Calculated results with some random noise added

- monoclinic HfO2, interstitial Li atom adjacent to the Ba_Hf substitutional defect: approximate HSE06 (remark: at or just beyond a band edge in HSE06) -1/-3 thermodynamic level below the CBM 0.34 eV
- silicon, nearest-neighbor pair of S in place of one Si atom and a N atom occupying a Si site: approximate HSE06 distance of the +1/0 level below the conduction band -0.07 eV
- α-Al2O3, Cu_i defect next to La on the Al sublattice: approximate HSE06 (remark: the host may rearrange around La_Al–Cu_i(-1)) CBM-referenced depth of ε(+1/-1) 1.07 eV
- cubic BAs, As_B-Si_B complex: approximate HSE06 +1/0 transition level relative to the CBM (downward) 0.08 eV
- 4H-SiC, nearest-neighbor pair of a vacancy on the C site and a missing C atom: approximate HSE06 energy of the -1/-2 transition below the conduction band bottom 0.06 eV
- wurtzite GaN [P63mc], nearest-neighbor pair of the N vacancy and In on the Ga site: approximate HSE06 transition level below conduction band (+3/+2) 3.58 eV
- quartz-type GeO2, N on O's site next to Y on Ge's site: approximate HSE06 (remark: N_O–Y_Ge can rearrange into a lower defect; the host may rearrange around N_O–Y_Ge(+1); the host may rearrange around N_O–Y_Ge(+2)) transition level below conduction band (+2/+1) 4.02 eV
- ZrSiO4 [I41/amd], vacancy left by a missing Si atom and H at an interstitial site on neighbouring sites: approximate HSE06 (remark: the host may rearrange around v_Si–H_i(+1); the host may rearrange around v_Si–H_i(0)) charge transition level (+1/0) below the conduction band minimum 4.29 eV
- quartz (SiO2) [P3221], complex of B on the Si sublattice and a single Sn atom replacing Si at nearest-neighbour separation: approximate HSE06 (remark: the host may rearrange around B_Si–Sn_Si(+1)) transition level below conduction band (+1/0) 6.88 eV
- monoclinic ZrO2 [P21/c], Al_Zr-Ta_Zr complex: approximate HSE06 +1/0 level below the conduction band minimum 4.61 eV
- cubic GaP, Cd on the Ga sublattice adjacent to Cd substituting for Ga: approximate HSE06 distance of the -1/-2 level below the conduction band 1.13 eV
- wurtzite AlN [P63mc], first-neighbour pair formed by the Zr_Al substitutional defect and C occupying one N site: approximate HSE06 (remark: C_N–Zr_Al(+4) may not be converged) CBM-referenced depth of ε(+4/+3) 5.79 eV
- crystalline InGaZnO4, with Ga and Zn ordered in rows, zinc replacing a gallium atom paired with a gallium vacancy: approximate HSE06 (remark: the host may rearrange around Zn_Ga–v_Ga(+2); Zn_Ga–v_Ga(+2) has rearranged away from the named sites; Zn_Ga–v_Ga(+1) can rearrange into a lower defect; the host may rearrange around Zn_Ga–v_Ga(+1)) transition level below conduction band (+2/+1) 2.58 eV